ML-r²SCAN and r²SCAN+rVV10 predicts that Ge7 Se4 Te4 Zn1 (space group #8) has a static dielectric constant of 85. ML-r²SCAN gives a (1 0 2)-oriented surface of Bi1 Eu1 H1 Mn1 (space group #129) an ionization potential of 3.5 eV. ML-RPBE predicts that a (11-20)-oriented surface of C2 Mo1 Sc1 (space group #194) has an adsorption energy of CO by RPBE of -1.7 eV. ML-r²SCAN+rVV10 predicts that Mg3 O2 Se1 (space group #36) (temperature: 300) has a mean lattice thermal conductivity with one isotope of each element at 300 K by the Boltzmann equation in r2SCAN of 13 W/(m K). ML-PBEsol+U predicts that Ba1 Ga3 La2 O11 Sb1 (space group #19) has a static dielectric constant of 19. ML-r²SCAN predicts that the (010) surface of Th2Al3Si (space group Pmm2) has an adsorption energy of S by r2SCAN of -2.8 eV. ML-r²SCAN+rVV10 predicts that H-Si-N-Ga glass (43 at.% Si, 8 at.% N and 6 at.% Ga, balance H, ρ = 2.086 g/cm³) (remark: a learned potential made the glass) has a formation energy of 0.0 eV/atom. ML-r²SCAN predicts that SiBaON glass (29.1 at.% Si, 13.7 at.% Ba, 27.4 at.% O and 29.7 at.% N) (remark: a learned potential made the glass) has a static dielectric constant of 11. ML-r²SCAN predicts that the (011) surface of Ca5Ag2Sn4Pd4 (space group Immm) has a work function of 3.2 eV. ML-r²SCAN predicts that As2 Ge13 Ni42 W1 (space group #107) has a formation energy of -0.2 eV per atom. ML-r²SCAN+rVV10 with HSE06 band edges predicts that SrTiO₃ (110) (Pm-3m) on BaZnOS (010) (Cmcm) has a valence offset (film less substrate) of -1.0 eV. ML-r²SCAN predicts that a dilute Cu solute in Mn (space group I-43m) has a heat of solution from its element of -0.1 eV. ML-r²SCAN predicts that Ni4 Sc2 Si4 Zr1 (space group #71) has an estimated band gap of 0.0 eV. ML-r²SCAN+rVV10 predicts that Ca₃Ti₂O₇ (100) (Cmc2₁)/AlP (110) (F-43m) (remark: this method failed a lab check) has a work of separation of 1.4 J/m². ML-r²SCAN+rVV10 gives paired Bi-on-Sr and Sr-on-Bi antisites in Bi2 O4 Sr1 (space group #12) (charge: 0) an energy to exchange two nearby atoms of 1.2 eV. ML-r²SCAN gives a largely disordered Ni₃Ba electrode on a-ZrO₂ (remark: a learned potential made the glass) a unrelaxed work of separation of 2.5 J/m².